Estimated by a model fitted to DFT

With surrogate r2SCAN+rVV10, we obtain for CaP (10-10) [P-62m] deposited on AlGaAs2 (100) [P-4m2] [zincblende (110)] a work per unit area to separate the interface into two free surfaces of 1.18 J/m^2.
Calculations on Pd3Sn (111) [Pm-3m] deposited on Ni3S2 (10-11) [R32] with surrogate r2SCAN+rVV10 yield a work per unit area to separate the interface into two free surfaces of 1.68 J/m^2.
Calculations on Nb2C (100) [Pnma] deposited on BaHCl (001) [P4/nmm] with surrogate r2SCAN+rVV10 (remark: this method failed a lab check: work of separation) yield a work per unit area to separate the interface into two free surfaces of 0.75 J/m^2.
With surrogate r2SCAN+rVV10, we obtain for Cmcm NiB(010) on Fd-3m ZrMo2(100) a work per unit area to separate the interface into two free surfaces of 4.04 J/m^2.
With surrogate r2SCAN+rVV10, we obtain for the Pd (001)/rock salt-structured HfC (110) interface (remark: this method has passed no lab check, and failed one on pairs that react) a reversible work per unit area to separate the interface into two free surfaces of 4.46 J/m^2.
With surrogate r2SCAN+rVV10, we obtain for Fm-3m DyH2(111) on R-3m Ti8C5(01-12) a work per unit area to separate the interface into two free surfaces of 2.09 J/m^2.
With surrogate r2SCAN+rVV10, we obtain for CuAu(101) on LaScO3(001) (orthorhombic perovskite structure) (remark: this method failed a lab check: a work of adhesion's change between two substrates) a reversible work per unit area to separate the interface into two free surfaces of 1.06 J/m^2.
Calculations on YP (100) [Fm-3m] deposited on NbN (100) [Fm-3m] with surrogate r2SCAN+rVV10 yield a work per unit area to separate the interface into two free surfaces of 1.3 J/m^2.